Rough figures, taken from calculations and perturbed at random.

With exchange and correlation described by approximate PBE0, the (0/-) charge transition level above the VBM for silicon-site magnesium neighboring silicon-site hafnium in low quartz (silicon dioxide) (remark: the host may rearrange around Hf_Si–Mg_Si(0)) is 3.58 eV.
The approximate PBE0 functional places the (2+/0) charge transition level above the VBM for O on N's site next to interstitial H in β-Si3N4 (P63/m) (remark: the host may rearrange around O_N–H_i(0)) at about 1.96 eV.
Method: approximate PBE0; property: (0/-) charge transition level above the VBM; structure: nitrogen-site carbon in h-boron nitride; value: about 2.92 eV.
Within the approximate r2SCAN meta-GGA approximation, the (0/-) charge transition level above the VBM for a native carbon interstitial neighboring carbon-site sulfur in 4H-silicon carbide (remark: S_C–C_i(0) has rearranged away from the named sites; S_C–C_i(-1) has rearranged away from the named sites) takes the value 2.3 eV.
Applied to Hf on Ga's site next to N on O's site in β-Ga2O3 (C2/m), approximate r2SCAN meta-GGA gives the (3+/2+) charge transition level above the VBM as 0.83 eV.
Modelling interstitial O next to interstitial O in 4H-SiC (P63mc) with approximate r2SCAN meta-GGA, one finds that the (0/2-) charge transition level above the VBM is about 1.79 eV.
The approximate HSE06 hybrid DFT functional places the (6+/0) charge transition level above the VBM for hafnium-site tungsten neighboring oxygen-site carbon in ordered Hf0.5Zr0.5O2 (Pc, ordered alloy) (remark: the host may rearrange around C_O–W_Hf(+6); C_O–W_Hf(+6) may not be converged) at 2.16 eV.
Within approximate r2SCAN meta-GGA, the (2-/3-) charge transition level above the VBM for an aluminum vacancy neighboring aluminum-site magnesium in 2H-aluminum nitride (remark: Mg_Al–v_Al can rearrange into a lower defect) comes to about 2.33 eV.
Result for Ca on Al's site next to Ca on Al's site in wurtzite AlN (P63mc), approximate r2SCAN meta-GGA level, (+/0) charge transition level above the VBM: about 0.41 eV.
Note that the approximate PBE0 (+/0) charge transition level above the VBM for silicon-site germanium neighboring nitrogen-site carbon in beta-silicon nitride is 1.27 eV.
